Learned estimates of DFT results for known or invented materials (not calculations):

1. Mg$_{2}$Zr$_{5}$Ta$_{2}$V$_{5}$Sn$_{2}$ (P6$_{3}$/mmc, No. 194): ML-r2SCAN sunlight absorbed by an opaque piece 41.1 %
2. Sc$_{2}$InSb (R$\bar{3}$m, No. 166): ML-r2SCAN sunlight absorbed by an opaque piece 49.0 %